Estimated by a model fitted to DFT

estimated r2SCAN run on ZrO2, +1 state of mobile interstitial Ga, tetragonal finished: diffusion barrier = 1.57 eV
estimated r2SCAN run on ZnTe, mobile interstitial Br carrying total charge +1, zinc-blende finished: migration barrier = 0.65 eV